A fitted model's guesses for real and hypothetical materials (not simulated directly)

ML-r2SCAN shifted to the HSE06 gap run on Cs2ScNpO6 (I-4m2) finished: energy at which direct absorption first reaches 1 per micrometre = 3.31 eV
ML-DFT-r2SCAN run on Fe3GeNp2 (No. 65) finished: ρλ product along the best axis = 14.1 ×10⁻¹⁶ Ω m²
ML-r2SCAN+U run on Fr2Cs3Ag5F30 (No. 167), at T = 300 K finished: lattice thermal conductivity = 0.55 W/m·K
ML-DFT-r2SCAN run on Sc2Mg3Zn2 (No. 12) finished: single-crystal elastic constant C33 = 93 GPa
ML-DFT-r2SCAN run on La2RhPdGe4 (No. 38) finished: product of resistivity and electron mean free path along the least favourable axis = 42.5 ×10⁻¹⁶ Ω m²
ML-r2SCAN+rVV10 run on Cr (110)/MgO (110) interface (remark: this method failed a lab check) finished: wetting angle = 103 deg
ML-r2SCAN+rVV10 and r2SCAN run on Ti2Ge2Bi4S13 (No. 5) finished: longitudinal e_max = 1.32 C m⁻²
ML-r2SCAN + spin-orbit coupling run on LiMg4HC13O13 (Cm) finished: SOC-corrected r2SCAN band gap = 3.10 eV